ML-RPBE predicts that the (011) surface of GaGe (Pnma) has a H adsorption energy (RPBE) of 0.09 eV.
an ML model of the study of adsorption in HSE06 (starting from r²SCAN's structures) gives a (105)-oriented surface of Mg4Bi2N (No. 139) a ΔE_O* (HSE06) of -0.68 eV.
ML-RPBE gives a (100)-oriented surface of Zr5FeSb2 (No. 140) a H adsorption energy (RPBE) of -0.88 eV.
ML-DFT (r2SCAN) gives the (40-1) surface of AuAg2Al (Cm) a F adsorption energy (r2SCAN) of -1.46 eV.
ML-RPBE predicts that a (10-10)-oriented surface of NiBi3BC (No. 147) has a S adsorption energy (RPBE) of -0.36 eV.
ML-DFT (r2SCAN) predicts that a (110)-oriented surface of WReC2 (No. 44) has a r2SCAN E_ad(OH) of -1.33 eV.
ML-RPBE predicts that a (211)-oriented surface of N2ZrGe2 (No. 127) has a H adsorption energy (RPBE) of -0.43 eV.
ML-DFT (r2SCAN) predicts that the (311) surface of ZnSc2O4 (Fd-3m) has an O adsorption energy (r2SCAN) of 1.40 eV.
ML-RPBE gives a (11-21)-oriented surface of MgIrZn (No. 189) a N adsorption energy (RPBE) of -0.12 eV.
ML-RPBE gives a (121)-oriented surface of CrSbTe (No. 71) a H adsorption energy (RPBE) of 0.27 eV.
ML-RPBE gives a (001)-oriented surface of TaMoGa (No. 129) a H adsorption energy (RPBE) of -0.13 eV.
ML-RPBE predicts that the (112) surface of SrSm2Ni3B3N3 (Pmm2) has a N adsorption energy (RPBE) of -0.38 eV.